Formula & Space group & Method & Universal anisotropy \\
\hline
V18SiH3Se2 & R3 & ML-r²SCAN & 0.061 \\